Neural-network predictions for known or invented materials (not calculations)

We ran ML-r2SCAN+rVV10 with HSE06 band edges on the stannite Cu<sub>2</sub>CdSnTe<sub>4</sub>(001)/monoclinic SrNb<sub>2</sub>O<sub>6</sub>(101) interface and found that its valence offset (film less substrate) is 3.52 eV.

When the tetragonal HgI<sub>2</sub>(001)/orthorhombic BaTiO<sub>3</sub>(100) interface is calculated with ML-r2SCAN+rVV10 with HSE06 band edges, the valence offset (film less substrate) is 0.86 eV.

We ran ML-r2SCAN+rVV10 with HSE06 band edges on the rhombohedral CuGaO<sub>2</sub>(01-12)/rhombohedral GeTe(11-20) interface and found that its valence offset (film less substrate) is -1.16 eV.

When the 4H-CdBr<sub>2</sub>(0001) [4H polytype]/InSe(0001) [P6<sub>3</sub>/mmc] interface is calculated with ML-r2SCAN+rVV10 with HSE06 band edges, the valence offset (film less substrate) is -2.21 eV.

We ran ML-r2SCAN+rVV10 with HSE06 band edges on the cubic MgSe(100)/wolframite NiWO<sub>4</sub>(120) interface and found that its valence offset (film less substrate) is 2.06 eV.

When the cubic CdSe(110)/cubic BaS(100) interface is calculated with ML-r2SCAN+rVV10 with HSE06 band edges, the valence offset (film less substrate) is 0.53 eV.

When the cubic AgCl(110)/sillenite Bi<sub>12</sub>GeO<sub>20</sub>(100) interface is calculated with ML-r2SCAN+rVV10 with HSE06 band edges, the valence offset (film less substrate) is 0.70 eV.

When the cubic InAs(110)/cubic HfO<sub>2</sub>(110) interface is calculated with ML-r2SCAN+rVV10 with HSE06 band edges, the valence offset (film less substrate) is 2.84 eV.

We ran ML-r2SCAN+rVV10 with HSE06 band edges on I41/amd ThCl4(101) on P4mm PbTiO3(100) and found that its valence offset (film less substrate) is -0.91 eV.

We ran ML-r2SCAN+rVV10 with HSE06 band edges on the cubic PtP<sub>2</sub>(110)/cubic SrTiO<sub>3</sub>(110) interface and found that its valence offset (film less substrate) is 2.36 eV.

When the tetragonal Nd<sub>2</sub>O<sub>2</sub>Te(101)/monoclinic Al<sub>2</sub>O<sub>3</sub>(100) interface is calculated with ML-r2SCAN+rVV10 with HSE06 band edges (remark: 4f levels left out), the valence offset (film less substrate) is 3.76 eV.

When P63mc MgTe(11-20) on Fd-3m Ge(110) is calculated with ML-r2SCAN+rVV10 with HSE06 band edges, the valence offset (film less substrate) is -1.68 eV.

When Fm-3m Li3Sb(110) on P63/mmc InGaO3(10-12) is calculated with ML-r2SCAN+rVV10 with HSE06 band edges, the valence offset (film less substrate) is 3.78 eV.

When the cubic AgCl(100)/tetragonal PtS(001) interface, lattice match 2 is calculated with ML-r2SCAN+rVV10 with HSE06 band edges, the valence offset (film less substrate) is -0.20 eV.

When the orthorhombic BiF<sub>3</sub>(101)/zircon-type TbAsO<sub>4</sub>(100) interface is calculated with ML-r2SCAN+rVV10 with HSE06 band edges (remark: 4f levels left out), the valence offset (film less substrate) is -0.50 eV.

We ran ML-r2SCAN+rVV10 with HSE06 band edges on Fm-3m BaO(100) on Pnma SrGd2O4(100) (remark: 4f levels left out) and found that its valence offset (film less substrate) is 0.74 eV.

We ran ML-r2SCAN+rVV10 with HSE06 band edges on the tetragonal SrHCl(001)/monoclinic YTaO<sub>4</sub>(001) interface and found that its valence offset (film less substrate) is 1.58 eV.

We ran ML-r2SCAN+rVV10 with HSE06 band edges on I4/mmm Ba2HfS4(001) on R-3m RbTmO2(0001), fit 4 (remark: 4f levels left out) and found that its valence offset (film less substrate) is -1.52 eV.

When the cubic ZnAl<sub>2</sub>O<sub>4</sub>(111)/orthorhombic BaSiN<sub>2</sub>(010) interface is calculated with ML-r2SCAN+rVV10 with HSE06 band edges, the valence offset (film less substrate) is -2.14 eV.

When the trigonal La<sub>2</sub>O<sub>2</sub>Se(0001)/cubic Li<sub>2</sub>S(110) interface is calculated with ML-r2SCAN+rVV10 with HSE06 band edges, the valence offset (film less substrate) is 0.48 eV.

When the rhombohedral SrCN<sub>2</sub>(01-12)/rhombohedral Al<sub>6</sub>Ge<sub>5</sub>(10-11) interface is calculated with ML-r2SCAN+rVV10 with HSE06 band edges, the valence offset (film less substrate) is -2.90 eV.

We ran ML-r2SCAN+rVV10 with HSE06 band edges on the trigonal MgAl<sub>2</sub>C<sub>2</sub>(0001)/rhombohedral RbHoS<sub>2</sub>(10-14) interface (remark: 4f levels left out) and found that its valence offset (film less substrate) is 1.76 eV.

We ran ML-r2SCAN+rVV10 with HSE06 band edges on the trigonal CaO<sub>2</sub>H<sub>2</sub>(0001)/orthorhombic Ag<sub>3</sub>AsS<sub>4</sub>(010) interface and found that its valence offset (film less substrate) is -0.33 eV.

We ran ML-r2SCAN+rVV10 with HSE06 band edges on P63mc CdS(0001)A on C2/c Nb2O5(111) and found that its valence offset (film less substrate) is 1.80 eV.

When the orthorhombic BaCl<sub>2</sub>(001)/triclinic HfZrO<sub>4</sub>(001) [baddeleyite (001)] interface is calculated with ML-r2SCAN+rVV10 with HSE06 band edges, the valence offset (film less substrate) is -0.01 eV.

When the anti-Ruddlesden-Popper Ca<sub>4</sub>P<sub>2</sub>O(110)/orthorhombic Sr<sub>2</sub>Ta<sub>2</sub>O<sub>7</sub>(010) interface is calculated with ML-r2SCAN+rVV10 with HSE06 band edges, the valence offset (film less substrate) is 3.87 eV.

We ran ML-r2SCAN+rVV10 with HSE06 band edges on the monoclinic Ga<sub>2</sub>O<sub>3</sub>(100)/fluorite ThO<sub>2</sub>(110) interface, lattice match 3 and found that its valence offset (film less substrate) is -0.61 eV.

We ran ML-r2SCAN+rVV10 with HSE06 band edges on I4/mcm TlInTe2(110) on Fm-3m K2O(111) and found that its valence offset (film less substrate) is 0.32 eV.

We ran ML-r2SCAN+rVV10 with HSE06 band edges on P41212 TeO2(101) on P4/nmm WO3(001) and found that its valence offset (film less substrate) is 1.02 eV.

We ran ML-r2SCAN+rVV10 with HSE06 band edges on the perovskite CaSnO<sub>3</sub>(100)/tetragonal MgAs<sub>4</sub>(100) interface and found that its valence offset (film less substrate) is -3.19 eV.

When the hexagonal CuAlO<sub>2</sub>(10-10)/cubic CeO<sub>2</sub>(110) interface is calculated with ML-r2SCAN+rVV10 with HSE06 band edges, the valence offset (film less substrate) is 1.43 eV.

We ran ML-r2SCAN+rVV10 with HSE06 band edges on the fergusonite NdNbO<sub>4</sub>(010)/orthorhombic Ag<sub>3</sub>PS<sub>4</sub>(100) interface (remark: 4f levels left out) and found that its valence offset (film less substrate) is -2.04 eV.